A fitted model's guesses for materials that may not exist (not simulated directly):

We ran ML-HSE on K2Rb4W3S12 [Pnma] and found that its predicted electronic band gap is 2.69 eV.